Estimated by a model fitted to DFT

formula & method & remark & work of separation [J/m²] \\
\hline
Rh$_2$P (111) (Fm-3m) deposited on Mn$_2$Au (001) (I4/mmm) & ML-estimated r2SCAN+rVV10 & - & 3.2 \\
CuZn (110)/Ta-terminated TaN (0001) (ε-TaN structure) & ML-estimated r2SCAN+rVV10 & this method has passed no lab check, and failed one on pairs that react & 4.9 \\
Rh (111) (Fm-3m) deposited on Mo$_3$Si (111) (Pm-3n) & ML-estimated r2SCAN+rVV10 & - & 5.2 \\
PtSe$_2$ (0001) (P-3m1) deposited on AlInN$_2$ (010) (Pmc2$_1$) [wurtzite (10-10)] & ML-estimated r2SCAN+rVV10 & this method failed a lab check: work of separation & 0.7 \\